# ML estimates for known or invented materials

BaLiIn4 (Pmma) by ML-DFT-r2SCAN -> bandwidth of hyperbolic dispersion 0.000 eV
ScPd9Zn2 (P4/mmm) by ML-DFT-r2SCAN -> bandwidth of hyperbolic dispersion 0.000 eV
Mg4Sc3Nb4Pd (Cm) by ML-DFT-r2SCAN -> bandwidth of hyperbolic dispersion 0.000 eV
Mg3Rh2Pd (P4/mmm) by ML-DFT-r2SCAN -> bandwidth of hyperbolic dispersion 0.000 eV
ZrHoSi4 (C2/m) by ML-DFT-r2SCAN -> bandwidth of hyperbolic dispersion 0.000 eV
AlPt2Rh2 (Cmmm) by ML-DFT-r2SCAN -> bandwidth of hyperbolic dispersion 0.000 eV
SrBa2Zn6 (P6/mmm) by ML-DFT-r2SCAN -> bandwidth of hyperbolic dispersion 0.000 eV
ScAu2Ga (P6_3/mmc) by ML-DFT-r2SCAN -> bandwidth of hyperbolic dispersion 0.000 eV
Ta2V3Rh (P6_3/mmc) by ML-DFT-r2SCAN -> bandwidth of hyperbolic dispersion 0.000 eV
SrNiAgP (P4/nmm) by ML-DFT-r2SCAN -> bandwidth of hyperbolic dispersion 0.034 eV
Y8Er4Mg3Bi3C3 (I4/mmm) by ML-DFT-r2SCAN -> bandwidth of hyperbolic dispersion 0.000 eV
Ba3Y8Sc6Bi12 (P-3m1) by ML-DFT-r2SCAN -> bandwidth of hyperbolic dispersion 0.000 eV
MnAl2AsO8 (Cmmm) by ML-r²SCAN+U -> bandwidth of hyperbolic dispersion 0.002 eV
ordered LaIr2As1.5P0.5 (P-4m2) by ML-DFT-r2SCAN -> bandwidth of hyperbolic dispersion 0.000 eV
Ca2Ni3Ga5 (Ibam) by ML-DFT-r2SCAN -> bandwidth of hyperbolic dispersion 0.000 eV
BaSc9Pd2 (P4/mmm) by ML-DFT-r2SCAN -> bandwidth of hyperbolic dispersion 0.000 eV
Mg12Ga6Si (R-3) by ML-DFT-r2SCAN -> bandwidth of hyperbolic dispersion 0.000 eV
Sr2Pt4Zn3Al (P-4m2) by ML-DFT-r2SCAN -> bandwidth of hyperbolic dispersion 0.000 eV
Sc6NiIn5 (Cmmm) by ML-DFT-r2SCAN -> bandwidth of hyperbolic dispersion 0.000 eV
Ba2Pt3GaSi4 (P-4m2) by ML-DFT-r2SCAN -> bandwidth of hyperbolic dispersion 0.000 eV
Hf3Au5Co2 (P4/mbm) by ML-DFT-r2SCAN -> bandwidth of hyperbolic dispersion 0.000 eV
Ca2Zn (C2/m) by ML-DFT-r2SCAN -> bandwidth of hyperbolic dispersion 0.000 eV
Pt2Au2In (P4/mbm) by ML-DFT-r2SCAN -> bandwidth of hyperbolic dispersion 0.000 eV
Hf10Al2Ni3Ru8Pt (P1) by ML-DFT-r2SCAN -> bandwidth of hyperbolic dispersion 0.000 eV
NbAl4Ga9SnPt9 (Pmmn) by ML-DFT-r2SCAN -> bandwidth of hyperbolic dispersion 0.000 eV
BaSi2Al9 (P6/mmm) by ML-DFT-r2SCAN -> bandwidth of hyperbolic dispersion 0.000 eV
Zr5TiN6 (P-3m1) by ML-DFT-r2SCAN -> bandwidth of hyperbolic dispersion 0.000 eV
Y3NiPd (P21/m) by ML-DFT-r2SCAN -> bandwidth of hyperbolic dispersion 0.000 eV
La3Zn3Pb2 (P4/ncc) by ML-DFT-r2SCAN -> bandwidth of hyperbolic dispersion 0.000 eV
CuSc5S4 (I4/m) by ML-DFT-r2SCAN -> bandwidth of hyperbolic dispersion 0.000 eV
InTaF3 (P1) by ML-DFT-r2SCAN -> bandwidth of hyperbolic dispersion 1.053 eV
Sc2NaSe (R3m) by ML-r²SCAN+rVV10 -> bandwidth of hyperbolic dispersion 0.001 eV